Estimates from a network trained on simulations for possibly hypothetical materials (not simulated directly)

ThO2(110) (fluorite structure) covered by Pd(001)
functional: ML-r2SCAN+rVV10 with HSE06 band edges
electron Schottky barrier: 3.66 eV

hexagonal TiReSi (11-20) surface (No. 189)
functional: ML-RPBE
ΔE_H (RPBE): -0.98 eV

tetragonal silver indium diselenide (No. 122), Ag-site Pd (Pd_Ag), at the chemical potential limit most favorable to the defect
functional: ML-r2SCAN with HSE06 band edges
remark: further charges may be stable
formation energy (EF = Eg/2): 0.90 eV

cubic Ta3Al2C(110)/tetragonal K2PtCl4(111)
functional: ML-r2SCAN+rVV10 with HSE06 band edges
remark: this method failed a lab check
electron Schottky barrier: 0.72 eV

BaMoO4 (P21/c)
functional: ML-DFT-r2SCAN
remark: without LO-TO splitting
highest Γ-point phonon frequency: 917 cm-1

monoclinic Ti2NiHgS5 (No. 8)
functional: ML-DFT-r2SCAN
average linear thermal expansivity at T = 300 K: 14.3 10⁻⁶/K

Rb3Nb(O2)4 (I-42m), (001) surface
functional: ML-DFT-r2SCAN
VBM depth below vacuum: 4.04 eV

monoclinic C7H8S (No. 4)
functional: ML-r2SCAN+rVV10
hole effective mass: 5.4 m₀

interface of BaZrO3 with Pb0.5Sr0.5HfO3 grown on BaZrO3(001)
functional: an ML model of a dielectric-dependent hybrid + spin-orbit coupling
remark: this method failed a lab check
conduction-band edge of Sr0.5Pb0.5HfO3 above that of BaZrO3: 0.10 eV

amorphous ZrLiBN (atomic ratio Zr:Li:B:N = 36:23:21:20, mass density 2.373 g cm⁻³)
functional: ML-r2SCAN+rVV10
remark: a learned potential made the glass
energy of formation from the elements: -0.71 eV atom⁻¹

cubic Zr2Al5Cu6B (No. 220)
functional: ML-DFT-r2SCAN
resistivity ρ at 300 K: 32.9 μΩ cm

tetragonal SrTiIn5 (No. 123)
functional: ML-DFT-r2SCAN
heat of formation: -0.30 eV atom⁻¹